Rough figures, taken from calculations and perturbed at random.

Going by approximate r2SCAN with hybrid band edges, after melting in r2SCAN, the VBO (barrier for holes from Si into La₀.₇Si₀.₃O₁.₆₅) for a-La₀.₇Si₀.₃O₁.₆₅ on a Si substrate (remark: this method failed its lab check) should be 2.8 eV.
The predicted hole Schottky barrier for a film of Ni₅Ga₃ on Si(100) (remark: this method failed its lab check), using approximate r2SCAN with HSE06 band edges, is about 0.63 eV.
In the case of NbIr(100) [P4/mmm]/Ba₂SnO₄(001) [I4/mmm] (remark: this method failed a lab check: a barrier's change between two metals on one substrate), the hole Schottky barrier from approximate r2SCAN+rVV10 with HSE06 band edges is 4.67 eV.
The value we adopt for the approximate r2SCAN+rVV10 with HSE06 band edges hole Schottky barrier of Fd-3m LiZn(110) on I-42d CdSnP2(110) (remark: this method failed a lab check: a barrier's change between two metals on one substrate) is about 0.80 eV.
This section concerns crystalline Al on amorphous ZrO2 (remark: a learned potential made the glass; doubtful), whose hole Schottky barrier in approximate r2SCAN with HSE06 band edges is about 4.1 eV.
In this work, the VBO (barrier for holes from Ga₂AsP into La₀.₉Sc₀.₁O₁.₅) for a-La₀.₉Sc₀.₁O₁.₅ on a Ga₂AsP substrate (remark: a learned potential made the glass; this method failed its lab check) at the approximate r2SCAN with hybrid band edges level is 1.7 eV.
